Estimated by a model fitted to DFT

cubic Sc2O3 (space group Ia-3), silver in place of one scandium atom paired with magnesium in place of one scandium atom
functional: ML-predicted HSE06
energy gain upon Ag_Sc(+1) + Mg_Sc(0) → Ag_Sc–Mg_Sc(+1): 0.74 eV

CuAu-type InGaAs2, substitutional Re on the Ga site in the first coordination shell of Ta on the Ga sublattice, an ordered alloy
functional: ML-HSE06
remark: shallow levels aren't counted
transition level above valence band (+1/0): 0.58 eV

zinc-blende AlAs, H_i-Li_i pair
functional: ML-HSE06
pair binding energy for a Fermi level at the valence band's top: -0.26 eV

fluorite CeO2, Si on Ce's site next to Si on Ce's site
functional: ML-estimated HSE06
remark: shallow levels aren't counted
transition level above valence band (+2/+1): 0.82 eV

HfZrO4 (space group Pc), Na in place of one Zr atom paired with a Sc atom occupying a Hf site, an ordered alloy
functional: estimated HSE06
remark: shallow levels aren't counted
+1/0 thermodynamic level below the CBM: 4.94 eV

litharge-type SnO, Lu on Sn's site next to interstitial H
functional: estimated HSE06
energy gain upon Lu_Sn(-1) + H_i(+1) → Lu_Sn–H_i(0): 0.48 eV

monoclinic HfO2 (space group P21/c), first-neighbour pair formed by Re on the Hf sublattice and a vacant Hf site
functional: surrogate HSE06
remark: shallow levels aren't counted
transition level below conduction band (+2/-1): 4.45 eV

bixbyite In2O3, one C atom in an interstitial position with substitutional C on the In site as its nearest neighbour
functional: estimated HSE06
charge-neutral pair binding energy: 3.23 eV

zinc-blende GaP, chlorine substituting for phosphorus next to a beryllium interstitial
functional: surrogate HSE06
remark: shallow levels aren't counted
E_C − ε(+1/0): 0.66 eV

ZrO2, interstitial Te atoms in charge state +6, monoclinic
functional: surrogate r2SCAN
energy barrier for diffusion (excluding formation): 2.83 eV

molybdenite (MoS2) (space group P63/mmc), nearest-neighbor pair of a Ni interstitial and a vacant S site
functional: estimated HSE06
remark: shallow levels aren't counted
+1/0 level relative to the VBM: 0.21 eV

SiO2, Fe_int(+3), α-quartz
functional: ML-HSE06
diffusion barrier: 0.24 eV